Estimated by a model fitted to DFT

At the ML-estimated HSE level, an yttrium substitutional on hafnium complexed with a lutetium substitutional on hafnium (Y_Hf–Lu_Hf) in HfO2 in Pca21 shows a pair binding energy (Lu_Hf⁰ + Y_Hf⁰ ⇌ (Lu_Hf–Y_Hf)⁰, positive = bound) of 0.72 eV.